Machine-learning estimates, not calculations

ML-predicted r2SCAN+rVV10 gives Fm-3m Cu(110) on Cmce BaSiN2(010) (remark: this method failed a lab check: work of separation) a work of separation of 0.6 J/m².

ML-predicted r2SCAN+rVV10 predicts that Fm-3m Pd(111) on Pnma LaBO3(100) (remark: this method failed a lab check: work of separation) has a work of separation of 1.19 J/m².

ML-predicted r2SCAN+rVV10 predicts that a film of NbAs<sub>2</sub>(20-1) on MgSiAs<sub>2</sub>(110) (remark: this method failed a lab check: work of separation) has a work of separation of 1.26 J/m².

ML-predicted r2SCAN+rVV10 gives a film of Ni<sub>3</sub>S<sub>2</sub>(10-11) on TbHg(110) a work of separation of 2.31 J/m².

ML-predicted r2SCAN+rVV10 predicts that the Ta(110)–rock salt-type ZrC(001) interface (remark: this method has passed no lab check, and failed one on pairs that react) has a work of separation of 3.53 J/m².

ML-predicted r2SCAN+rVV10 gives a film of Th(110) on Pd<sub>20</sub>Te<sub>7</sub>(11-20) a work of separation of 3.71 J/m².

ML-predicted r2SCAN+rVV10 predicts that a film of Ti<sub>3</sub>AlN(100) on Tb(10-10) has a work of separation of 2.5 J/m².

ML-predicted r2SCAN+rVV10 gives a film of TbMg(110) on MnAs(10-10) a work of separation of 2.07 J/m².

ML-predicted r2SCAN+rVV10 predicts that Y(0001) on Ta2Si(101) (CuAl2 structure) (remark: this method has passed no lab check, and failed one on pairs that react) has a work of separation of 3.25 J/m².

ML-predicted r2SCAN+rVV10 predicts that a film of tetragonal GeO<sub>2</sub>(110) on CsAgO(110) has a work of separation of 0.59 J/m².

ML-predicted r2SCAN+rVV10 predicts that Fm-3m LuS(100) on Fm-3m CoSi2(111) has a work of separation of 1.99 J/m².

ML-predicted r2SCAN+rVV10 predicts that a film of ZnSb(001) on Mg<sub>3</sub>Nb<sub>6</sub>O<sub>11</sub>(10-10) has a work of separation of 1.26 J/m².